a-Hf14.9Al13.1Zr7.5O64.5 | ML-r2SCAN+rVV10 (remark: a learned potential made the glass) | E_form -3.55 eV per atom
a-La41.3O52.3N6.5 | ML-r2SCAN+rVV10 (remark: a learned potential made the glass) | E_form -3.35 eV per atom
amorphous Ni30Mo55Ta15 | ML-DFT-r2SCAN (remark: a learned potential made the glass) | E_form 0.17 eV per atom
amorphous Ge20Te33S27Sb20 | ML-r2SCAN+rVV10 (remark: a learned potential made the glass) | E_form -0.09 eV per atom
amorphous Si53Ti24P23 oxide | ML-r2SCAN+rVV10 (remark: a learned potential made the glass) | E_form -2.88 eV per atom
a-GeTeS (atomic ratio Ge:Te:S = 23:32:45) | ML-r2SCAN+rVV10 (remark: a learned potential made the glass) | E_form -0.13 eV per atom
a-TiGeAs (atomic ratio Ti:Ge:As = 45:22:33) | ML-r2SCAN+rVV10 (remark: a learned potential made the glass) | E_form -0.53 eV per atom
a-Si17Hf16.3O66.7 | ML-r2SCAN+rVV10 (remark: a learned potential made the glass) | E_form -3.29 eV per atom
amorphous Ge40Sb27Se33 | ML-r2SCAN+rVV10 (remark: a learned potential made the glass) | E_form -0.01 eV per atom
a-ZrGeTe (atomic ratio Zr:Ge:Te = 12:41:47) | ML-r2SCAN+rVV10 (remark: a learned potential made the glass) | E_form -0.12 eV per atom
amorphous Ti16Se78W6 | ML-r2SCAN+rVV10 (remark: a learned potential made the glass) | E_form -0.44 eV per atom
amorphous Si64Li24Na12 oxide | ML-r2SCAN+rVV10 (remark: a learned potential made the glass) | E_form -2.84 eV per atom
a-Hf23.9B8.5La2.8O64.8 | ML-r2SCAN+rVV10 (remark: a learned potential made the glass) | E_form -3.50 eV per atom
a-Al34W6.5O37.5N22 | ML-r2SCAN+rVV10 (remark: a learned potential made the glass) | E_form -2.32 eV per atom
a-Nb20.8Ti12.7O44.5N21.9 | ML-r2SCAN+rVV10 (remark: a learned potential made the glass) | E_form -2.41 eV per atom
amorphous La61Cu39 oxynitride with 77% N | ML-r2SCAN+rVV10 (remark: a learned potential made the glass) | E_form -1.46 eV per atom
a-CTe (atomic ratio C:Te = 78:22, density 2.008 g/cm³) | ML-r2SCAN+rVV10 (remark: a learned potential made the glass) | E_form 0.44 eV per atom
FeTaZr metallic glass (atomic ratio Fe:Ta:Zr = 67:26:7) | ML-DFT-r2SCAN (remark: a learned potential made the glass) | E_form 0.12 eV per atom
a-Y17.7Nb9.7Zr7.3O65.3 | ML-r2SCAN+rVV10 (remark: a learned potential made the glass) | E_form -3.55 eV per atom
a-Si19.2P9.1B4.2O67.5 | ML-r2SCAN+rVV10 (remark: a learned potential made the glass) | E_form -2.70 eV per atom
amorphous In32Zn31Hf21Ga16 oxide | ML-r2SCAN+rVV10 (remark: a learned potential made the glass) | E_form -2.24 eV per atom
a-Sn22.7In8.1Ca5.9O63.4 | ML-r2SCAN+rVV10 (remark: a learned potential made the glass) | E_form -1.94 eV per atom
a-Y33.6Al11.8O27.3N27.3 | ML-r2SCAN+rVV10 (remark: a learned potential made the glass) | E_form -2.58 eV per atom
amorphous In35Te26Sb34S5 | ML-r2SCAN+rVV10 (remark: a learned potential made the glass) | E_form -0.13 eV per atom